Machine-learning estimates (not calculations):

## V4Si5As3 (space group C2), (11-1) surface
ML-r2SCAN results
WF: 4.60 eV

## Tc in Ag at 600 K
ML-r2SCAN results
segregation free energy at grain boundaries (ΔF_seg): -0.04 eV

## TcC (space group Fm-3m), (100) surface plane
ML-PBEsol results
WF: 4.50 eV

## Sr2RhSi (space group R3m), (0001) surface plane
ML-r2SCAN+rVV10 results
surface energy γ: 0.39 J m⁻²

## Ba3CaMg4Sc4Hg2 (space group F-43m)
ML-r2SCAN results
bulk modulus B: 32.6 GPa

## ordered Hg0.5Mg0.5Te (space group I-42d), 300 K
ML-r2SCAN+rVV10 results
κ_lat without phonon-isotope scattering: 0.75 W/(m·K)

## Pd5InS (space group P4/mmm), In and Pd on each other's sites, charge: 0
ML-r2SCAN results
swap energy ΔE_swap for two nearby atoms: 1.78 eV

## amorphous Fe82Hf18 oxide
ML-r2SCAN results
remark: a learned potential made the glass
dielectric constant κ (static): 16.5

## Pb2SiSe6 (space group C2/c)
ML-DD-RSH-CAM with spin-orbit coupling results
estimated band gap Eg: 1.57 eV

## Ba3B2S6 (space group R3m)
ML-r2SCAN results
E_f: -1.67 eV atom⁻¹

## InxAl1−xAs (x = 0.375)/In0.625Al0.3125Ga0.0625As, coherently strained to (001)-oriented GaSb
ML-HSE06 with spin–orbit coupling results
remark: this method failed a lab check
ΔEc (second layer relative to the first layer): -0.38 eV

## amorphous Ge12Te88
ML-r2SCAN+D3 results
remark: a learned potential made the glass
ΔE_form: 0.10 eV atom⁻¹

## Y3IrO6 (space group R-3), Ir-on-Y antisite, in the growth regime where the defect forms most readily
ML-r2SCAN with HSE06 band edges results
remark: further charges may be stable
defect formation energy with EF halfway between the VBM and CBM: 1.68 eV

## Rb5HfFeCoS7 (space group Cmcm)
ML-r2SCAN+rVV10 results
conduction-band effective mass: 10.0 mₑ

## HfTaNb2N4 (space group Pmma)
ML-r2SCAN results
E_f: -1.44 eV atom⁻¹

## amorphous Si7Ge13Te44Se36
ML-r2SCAN+rVV10 results
remark: a learned potential made the glass
per-atom formation energy: -0.08 eV atom⁻¹

## amorphous 79.5SiO2·10.8Na2O·9.6B2O3
ML-r2SCAN+rVV10 results
remark: a learned potential made the glass
gravimetric density: 2.23 g/cm³

## two-layer TiSe2
ML-r2SCAN+rVV10 results
remark: this method failed a lab check
ideal work of separation: 0.329 J m⁻²

## K2TaSb3Te2O15 (space group C2/c)
ML-r2SCAN results
remark: without LO-TO splitting
highest Γ-point phonon frequency: 860 1/cm

## NbSn2 (space group I4/mmm), (105) surface plane
ML-r2SCAN results
surface energy γ: 1.14 J m⁻²

## Y3ScTaTi2N5 (space group P63/mmc)
ML-PBEsol results
G: 113 GPa

## Ba3Ni17In10 (space group P-3m1), (0001) surface plane
ML-r2SCAN results
WF: 2.16 eV

## film of a-Si2Tb2O7 on 4H-SiC
ML-r2SCAN with hybrid band edges results
remark: a learned potential made the glass; this method failed a lab check; 4f levels left out
electron injection barrier: 1.59 eV

## SrHfZn2Bi3Au8 (space group P3m1)
ML-r2SCAN results
plasma frequency: 3.72 eV

## P63/mmc Zr2InN(0001) on R-3c LaAlO3(10-14), fit 3
ML-r2SCAN+rVV10 with HSE06 band edges results
remark: this method failed a lab check
n-type SBH: 0.80 eV

## Ca5Sn2P6 (space group Pbam), 300 K
ML-r2SCAN+rVV10 results
κ_lat without phonon-isotope scattering: 2.49 W/(m·K)

## K in the Co matrix (T = 500 K)
ML-r2SCAN results
segregation free energy at grain boundaries (ΔF_seg): -1.89 eV

## B5O4(O2) (space group C2/m), (30-1) surface plane
ML-r2SCAN results
VBM depth below vacuum: 6.63 eV

## Ge1−xSnx (x = 0.125)/InP, coherently strained to (001)-oriented GaAs
ML-HSE06 with spin–orbit coupling results
remark: this method failed a lab check
ΔEc (second layer relative to the first layer): 0.03 eV

## Zr4Zn2In (space group R3m)
ML-r2SCAN results
plasma frequency: 2.28 eV

## LaScxY1−xO3 (x = 0.5)/LaAlO3, coherently strained to (001)-oriented SrTiO3
an ML model of a dielectric-dependent hybrid with spin–orbit coupling results
remark: this method failed a lab check
ΔEc (second layer relative to the first layer): -1.21 eV

## MgSrSn2 (space group Pmc21)
ML-r2SCAN results
E_f: -0.50 eV atom⁻¹